Estimated by a model fitted to DFT

1. cubic ZrMo2(100) on orthorhombic NiGe(001): ML-r2SCAN+rVV10 work of separation 4.45 J/m2
2. tetragonal Sn(100) on cubic Li2Se(110): ML-r2SCAN+rVV10 (remark: this method failed a lab check: work of separation) work of separation 0.51 J/m2
3. P63/mmc Ti3Al(20-21) on P-62m TaN(10-10): ML-r2SCAN+rVV10 work of separation 5.25 J/m2
4. Cmcm TlI(010) on Fm-3m Na2Se(110): ML-r2SCAN+rVV10 work of separation 0.42 J/m2
5. cubic BaSe(100) on pyrochlore La2Sn2O7(100): ML-r2SCAN+rVV10 work of separation 1.17 J/m2
6. tetragonal Ti4O5(001) on CrB-type TaB(010): ML-r2SCAN+rVV10 work of separation 3.85 J/m2
7. cubic KCl(110) on M-GdNbO4(110): ML-r2SCAN+rVV10 work of separation 0.96 J/m2
8. cubic CdTe(110) on tetragonal SnO(001): ML-r2SCAN+rVV10 work of separation 0.21 J/m2
9. Fm-3m CaO(100) on P-3m1 BaMg2Bi2(10-11): ML-r2SCAN+rVV10 work of separation 0.54 J/m2
10. cementite-type Cr3C(010) on cubic GaAs(110): ML-r2SCAN+rVV10 (remark: this method failed a lab check: work of separation) work of separation 3.17 J/m2
11. Na(110) bonded to tugarinovite-structured WO2(100): ML-r2SCAN+rVV10 (remark: this method has passed no lab check, and failed one on pairs that react) work of separation 1.06 J/m2
12. cubic AcH2(111) on rhombohedral Sb2Te3(0001): ML-r2SCAN+rVV10 (remark: this method failed a lab check: work of separation) work of separation 1.31 J/m2
13. trigonal Sb2Te(0001) on D019 Ti3Al(0001): ML-r2SCAN+rVV10 work of separation 1.84 J/m2
14. tetragonal BaAl2Te4(100) on rhombohedral Ca2AsI(10-14): ML-r2SCAN+rVV10 work of separation 0.32 J/m2
15. P63/mmc Co(10-10) on F-43m HoNiSb(110): ML-r2SCAN+rVV10 (remark: this method failed a lab check: work of separation) work of separation 2.7 J/m2
16. cubic LuMg(100) on orthorhombic ScGe(111): ML-r2SCAN+rVV10 work of separation 2.09 J/m2